ML estimates:

Calculations on Zn3Fe2TeO9 in P6_3mc, #186 with ML-r2SCAN+U and HSE06 yield an ε_s of 15.5.
With ML-r2SCAN, we obtain for MgSb2La2O7 in R32, #155 an ε_s of 16.6.
Calculations on BaZrB2SO9 in P-1, #2 with ML-r2SCANh yield an ε_s of 9.8.
Calculations on KAgSc2O4 in P-3m1, #164 with ML-r2SCAN yield an ε_s of 13.0.
Calculations on Ni2GeO4 in Imma, #74 with ML-r2SCAN+U+rVV10 and HSE06 yield an ε_s of 8.9.
Calculations on Cu5MnF12 in C2/m with ML-PBEsol+U yield an ε_s of 7.2.
With ML-r2SCAN, we obtain for Ba2ZrGeO6 in I4/m, #87 an ε_s of 26.2.
Calculations on BaSn7As10 in P1, #1 with ML-r2SCAN yield an ε_s of 21.6.
Calculations on C14H10O6U in C2/m, #12 with ML-r2SCAN and r2SCAN+rVV10 yield an ε_s of 4.60.
Calculations on CaTiTeO6 in P312 with ML-r2SCAN and HSE06 yield an ε_s of 13.3.
With ML-r2SCAN, we obtain for Pt2GeO6 in P-3m1, #164 an ε_s of 10.2.
With ML-r2SCAN, we obtain for C8H7BrClNO in P2_1/c, #14 an ε_s of 4.19.